At the ML-r2SCAN+rVV10 level, CsCl (Fm-3m) (remark: without LO-TO splitting) shows a highest optical phonon frequency at Γ of 124 cm-1.
At the ML-r2SCAN level, Na2CeTeO6 (P2/c) (remark: without LO-TO splitting) shows a highest optical phonon frequency at Γ of 752 cm-1.